Estimated by a model fitted to DFT

When cubic ScPd₃(100) covered by hexagonal MoN(101̄0) is calculated with estimated r²SCAN+rVV10, the work of separation is 3.6 J/m².

When Ce(001) on N-ended Ta2N(−12−11) (ε-Fe2N structure) is calculated with estimated r²SCAN+rVV10 (remark: this method has passed no lab check, and failed one on pairs that react), the work of separation is 3 J/m².